{"compound": "Sb₂As₃S₆Br₄", "space_group": "No. 12", "method": "ML-r2SCAN+rVV10 shifted to the HSE06 gap", "predicted E_onset − E_g [eV]": 0.219}
{"compound": "Cs3MgSe3", "space_group": "C2/c", "method": "ML-r2SCAN+rVV10 shifted to the HSE06 gap", "predicted E_onset − E_g [eV]": 0.227}
{"compound": "Mg₂CuO₄", "space_group": "No. 91", "method": "ML-r2SCAN+U shifted to the HSE06 gap", "predicted E_onset − E_g [eV]": 0.102}
{"compound": "Ag₃VTe₄", "space_group": "No. 31", "method": "ML-r2SCAN shifted to the HSE06 gap", "predicted E_onset − E_g [eV]": 0.191}
{"compound": "AlOCl", "space_group": "Pmmn", "method": "ML-r2SCAN+rVV10 shifted to the HSE06 gap", "predicted E_onset − E_g [eV]": 0.269}
{"compound": "NaLi₃Pa₄O₁₂", "space_group": "No. 204", "method": "ML-r2SCAN shifted to the HSE06 gap", "predicted E_onset − E_g [eV]": 0.490}
{"compound": "AgSe₂Br", "space_group": "No. 14", "method": "ML-r2SCAN+rVV10 shifted to the HSE06 gap", "predicted E_onset − E_g [eV]": 0.237}
{"compound": "TlBrF₆", "space_group": "No. 148", "method": "ML-r2SCAN shifted to the HSE06 gap + spin-orbit coupling", "predicted E_onset − E_g [eV]": 0.069}
{"compound": "SrIr2F12", "space_group": "P-4m2", "method": "ML-r2SCAN+rVV10 shifted to the HSE06 gap", "predicted E_onset − E_g [eV]": 0.035}
{"compound": "K₅LiNiSi₂O₈", "space_group": "No. 15", "method": "ML-r2SCAN+U shifted to the HSE06 gap", "predicted E_onset − E_g [eV]": 0.650}
{"compound": "Al₂Zn₃P₂SeS₁₂", "space_group": "No. 164", "method": "ML-r2SCAN shifted to the HSE06 gap", "predicted E_onset − E_g [eV]": 0.319}
{"compound": "Mg₂ZnS₃", "space_group": "No. 43", "method": "ML-r2SCAN shifted to the HSE06 gap", "predicted E_onset − E_g [eV]": 0.039}